Estimates, from a fitted model

Columns: ML-estimated band-gap energy [eV]; ML-estimated melting point [K]; ML-estimated total thermal conductivity [W/(m K)]; ML-estimated formation energy [eV per atom]
Y(NaTe)3 is 2.06 1199 1.23 -1.3
Ag₃Sb₀.₂₂S₄N₀.₇₈ (I4̄2m) is 1.61 734 0.481 0.03
SnSiTe3 (P-31m) is 0.61 834 2.24 -0.22
Ca₃Fe₁.₉Co₀.₁O₅Cl₂ is 2.07 1535 4.83 -2.5
Hg₀.₅₂Pd₀.₄₈O is 1.25 1112 6.0 -0.55
Ca2PbO3.97Se0.03 is 2.92 1828 2.92 -2.4
V₂YbRb₃O₈ is 3.26 1618 2.03 -2.8
NaInBr₄O₁₂ is 4.82 611 1.25 -0.40